Output of a DFT surrogate (not simulated directly):

Cr5CuPb2 in I4/mcm, (110) surface | an ML model of the study of adsorption in HSE06+D4 (starting from r²SCAN's structures) | adsorption energy ΔE_H calculated with HSE06+D4 -0.8 eV
rhombohedral Dy<sub>3</sub>GeBiB<sub>4</sub>O<sub>14</sub> in R3, rhombohedral, temperature: 300 | ML-DFT (r2SCAN) | mean κ<sub>lat</sub> at room temperature with no phonon–isotope scattering (r2SCAN phonon BTE) 2.3 W/m·K
ZrOs on InAlAs2(110) | ML-r²SCAN with HSE06 band edges (remark: this method failed a lab check) | n-type Schottky barrier 0.4 eV
Zn2IrV in Pnma | ML-DFT (r2SCAN) | Drude plasma frequency 2.2 eV
hexagonal Os<sub>3</sub>N in P6<sub>3</sub>22, hexagonal | ML-DFT (PBEsol) | electron-phonon resistivity at 300 K 14 μΩ·cm
cubic K<sub>2</sub>SeBr<sub>6</sub> in Fm-3m, cubic | ML-hybrid DFT (HSE06) | optical dielectric constant 4.4
NiAl(110) (Pm-3m)/HfVSb(110) (F-43m) interface | ML-r²SCAN+rVV10 with HSE06 band edges (remark: this method failed a lab check) | n-type Schottky barrier 0.5 eV
ThN(100) (Fm-3m)/SrZrO<sub>3</sub>(110) (Pm-3m) interface | ML-r²SCAN+rVV10 with HSE06 band edges (remark: this method failed a lab check) | n-type Schottky barrier 0.4 eV